Predictions of a model fitted to DFT for materials that may not exist

Within ML-r2SCAN+rVV10 with HSE06 band edges, Fm-3m YH2(111) on Cmce FeSi2(110) (remark: this method failed a lab check) is found to have a Schottky barrier to the conduction band of 1.11 eV.